{"compound": "Cr₄As₃", "space_group": "Pm3̄m", "system": "(100) surface plane", "method": "ML-r2SCAN", "DFT-r2SCAN CO adsorption energy [eV]": -1.4}
{"compound": "calcium thioaluminate", "space_group": "Pbcn", "system": "(010) surface plane, from the bulk band edges", "method": "ML-r2SCAN", "ionization energy [eV]": 5.6}
{"compound": "potassium cadmium trichloride", "space_group": "Pnma", "system": "K interstitial (Kᵢ)", "method": "ML-r²SCAN+rVV10 with HSE06 band edges", "remark": "further charges may be stable", "(0/+1) charge transition level above the VBM [eV]": 4.2}
{"compound": "a-Al-Ta-Si-O-N (cation ratio Al:Ta:Si = 40:33:27, N/(N+O) = 0.2)", "method": "ML-r2SCAN", "remark": "a learned potential made the glass", "energy of formation (E_form) [eV/atom]": -2.6}
{"compound": "Y₃RhP₄", "space_group": "Immm", "system": "(112) surface plane", "method": "ML-r²SCAN+rVV10", "electron work function [eV]": 3.9}
{"compound": "K₂CaCr₂O₈·2H₂O", "space_group": "P1̄", "system": "(011̄) surface plane", "method": "ML-r2SCAN", "surface energy [J/m²]": 0.3}
{"compound": "In0.0625Ga0.9375N/InN on GaN(0001)", "method": "ML-HSE06 + spin-orbit coupling", "remark": "this method failed a lab check", "valence band offset ΔE_v (positive if lower in InN) [eV]": -0.8}
{"compound": "amorphous Si71S15Al14 oxide", "method": "ML-r2SCAN", "remark": "a learned potential made the glass", "static dielectric constant": 4.1}